Estimates, from a fitted model

# ML-estimated Debye temperature Θ_D [K]; ML-estimated formation enthalpy [eV per atom]; ML-estimated modulus of elasticity [GPa]
La0.31Lu0.69P: 331 -1.7 139
Mg0.76Al0.24: 386 -0.03 56
Hf5As7Pd9: 233 -0.8 119
Al2Ir2O7: 538 -2.0 300
CuSi3O: 468 -0.57 127
Tl2Mn: 138 0.09 46.7
Si0.8Ge0.2C: 996 -0.29 432
LaGe2Rh2 [#139]: 316 -0.9 167
BaSr2S3: 286 -2.4 76
Er3Pt4Si6: 326 -1.0 184
Sm2AlNi6BiP4: 344 -0.8 165
LaPNi2As: 356 -1.0 166
Cu4SiP10: 454 -0.22 139
Bi0.11PdPb1.89: 156 -0.26 59
Na2BO: 416 -1.4 46.8
ScFeSb: 321 -0.64 126